# Predictions of a model fitted to DFT for known or invented materials (not calculations)

Within ML-DFT-r2SCAN, La$_2$Pt$_9$Sr (#166) is found to have an estimated E$_g$ of 0.00 eV.
Within ML-r2SCAN+rVV10, amorphous Si52Ba32Na16 oxynitride with 57% N (remark: a learned potential made the glass) is found to have a Young's modulus E of 75 GPa.
Within ML-r2SCAN+rVV10, amorphous TeO$_2$–SiO$_2$–ZrO$_2$–TiO$_2$ (44 mol% TeO$_2$, 29 mol% SiO$_2$, 22 mol% ZrO$_2$, 5 mol% TiO$_2$) (remark: a learned potential made the glass) is found to have a Young's modulus E of 60 GPa.
Within ML-DFT-r2SCAN, N$_4$O$_4$Sn$_3$Zr$_9$ (#156) (remark: without LO-TO splitting) is found to have a highest-frequency Γ mode without LO–TO splitting of 573 cm-1.
K$_2$MgO$_8$Si$_3$ (#4) was studied in ML-DFT-HSE06, where its optical permittivity ε$_{opt}$ equals 2.30.
a Zr$_3$Al gate electrode on a-HfO$_2$ was studied in ML-DFT-r2SCAN (remark: a learned potential made the glass), where its work of separation with slabs frozen at the interface geometry equals 3.33 J/m2.
Within ML-DFT-r2SCAN, ScHf7 (Fm-3m) is found to have a shear modulus of 50 GPa.
BBaSe$_3$ (#14) was studied in ML-r2SCAN+rVV10, where its average electron effective mass equals 1.07 m0.
Within ML-r2SCAN+rVV10, amorphous SiO$_2$–SnO$_2$ (60 mol% SiO$_2$, 40 mol% SnO$_2$) (remark: a learned potential made the glass) is found to have a density ρ of 3.75 g cm⁻³.
Within ML-DFT-r2SCAN, O$_6$Sc$_3$Zr (#12) (remark: without LO-TO splitting) is found to have a highest-frequency Γ mode without LO–TO splitting of 638 cm-1.
Within ML-r2SCAN+rVV10, a film of Zn$_2$SnO$_4$(001) [Imma] [spinel (100)] on Gd$_3$BiO$_3$(100) [C2/m], fit 2 (remark: this method failed a lab check) is found to have a work of interfacial separation of 1.96 J/m2.
Within ML-r2SCAN+rVV10, B15H11ClN (P-1) is found to have a m$_h$* of 10.6 m0.
monolayer ZrSe2 on Ni(111) was studied in ML-r2SCAN+rVV10 with HSE06 band edges (remark: this method failed a lab check), where its electron Schottky barrier equals 0.30 eV.
the GaS(0001) [P6$_3$/mmc]/Ba$_2$ZnN$_2$(001) [I4/mmm] heterojunction, fit 2 was studied in ML-r2SCAN+rVV10 with HSE06 band edges, where its valence band offset of the film with respect to the substrate equals -1.66 eV.
AgCs$_2$S$_4$V (#70) was studied in ML-r2SCAN and r2SCAN+rVV10, where its static relative permittivity equals 6.7.
Ge$_2$HfO$_6$ (#15) was studied in ML-DFT-r2SCAN, where its shear modulus equals 46.9 GPa.
Within ML-DFT-r2SCAN, Pd$_2$TaZn$_5$ (#139) is found to have a plasma energy of 4.37 eV.
Within an ML model of a dielectric-dependent hybrid + SOC, NaTaO3/PbTi0.5Ge0.5O3 on SrTiO3(001) (remark: this method failed a lab check) is found to have a conduction band offset of the second layer with respect to the first layer of 0.03 eV.
a (021)-oriented O$_5$Rb$_3$Ta surface (#14) was studied in ML-DFT-r2SCAN, where its E$_{surf}$ equals 0.33 J/m2.
Within ML-DFT-r2SCAN, an amorphous SiO$_2$/HfO$_2$ stack with an oxide layer whose cations are 50% aluminum and 50% lanthanum at a combined areal density of 3.6×10¹⁴ cm⁻² (remark: a learned potential made the glass; this method failed a lab check; the HfO2 is largely crystalline) is found to have a gate threshold voltage shift of -0.351 V.
CsRb3Au2P2 (Pm) was studied in ML-r2SCAN+rVV10, where its average electron effective mass equals 0.38 m0.
amorphous Si$_{0.9}$B$_{0.05}$Zr$_{0.05}$O$_{1.32}$N$_{0.44}$ was studied in ML-r2SCAN with HSE06's shift (remark: a learned potential made the glass; this method failed a lab check), where its estimated band gap energy by the Tauc method equals 4.67 eV.
CdF$_6$MgSr (#15) (300 K) was studied in ML-DFT-r2SCAN, where its k$_L$ (no isotope scattering) equals 2.59 W/m-K.
Within ML-DFT-r2SCAN, Np$_2$O$_7$Rb$_2$ (#12) is found to have an average electron effective mass of 3.5 m0.
Within an ML model of a dielectric-dependent hybrid + SOC, the NaSbO$_3$/KTaO$_3$ heterojunction, strained to KNbO$_3$ (001) (remark: this method failed a lab check) is found to have a valence band offset of the first layer with respect to the second layer of -0.32 eV.
Within ML-DFT-PBEsol, Cu$_3$La$_2$Pt (#44) is found to have a shear modulus of 15.9 GPa.
the CdSe(110) [F$\bar{4}$3m]/Bi$_2$TeO$_5$(100) [Aem2] heterojunction was studied in ML-r2SCAN+rVV10 with HSE06 band edges, where its valence band offset of the film with respect to the substrate equals 0.99 eV.
a largely disordered LaTc gate electrode on a-HfO$_2$ was studied in ML-DFT-r2SCAN (remark: a learned potential made the glass; this method failed a lab check), where its metal gate effective work function equals 3.34 eV.
Within an ML model of a dielectric-dependent hybrid + SOC, the BiScO$_3$/Sr$_{0.5}$Pb$_{0.5}$Hf$_{0.5}$Ti$_{0.5}$O$_3$ heterojunction, strained to Ba$_{0.5}$Ca$_{0.5}$TiO$_3$ (001) (remark: this method failed a lab check) is found to have a valence band offset of the first layer with respect to the second layer of -0.02 eV.
AgBiOSe (#186) was studied in ML-r2SCAN+rVV10, where its m$_h$* equals 1.04 m0.
the In$_{0.125}$Ga$_{0.875}$P/Al$_{0.6875}$Ga$_{0.3125}$P heterojunction, strained to GaP (001) was studied in ML-HSE06 + SOC (remark: this method failed a lab check), where its valence band offset of the first layer with respect to the second layer equals 0.47 eV.
amorphous As20Ge5Sb5Te70 was studied in ML-r2SCAN with HSE06's shift (remark: a learned potential made the glass; this method failed a lab check), where its estimated band gap energy by the Tauc method equals 0.62 eV.